| crystal | symmetry | functional | longitudinal sound speed [km/s] |
|---|---|---|---|
| La4AsPTe2 | #10 | ML-r2SCAN+rVV10 | 4.38 |
| La3Cu2Zn2P4 | #164 | ML-r²SCAN | 5.15 |